Machine-learning estimates for materials that may not exist

At the ML-DFT (r2SCAN) level, BaSrLa8Zn10 (R-3m) shows a cohesive energy per atom of 2.73 eV/atom.
According to ML-DFT (r2SCAN), hexagonal Sn₆CoSe₂ (P-62m) has a cohesive energy per atom of 3.37 eV/atom.
According to ML-DFT (r2SCAN), orthorhombic Ti₂NbO₆ (Cccm) has a cohesive energy per atom of 6.82 eV/atom.
According to ML-DFT (r2SCAN), Ba21Hf4Ta8Pd3 (Cm) has a cohesive energy per atom of 3.85 eV/atom.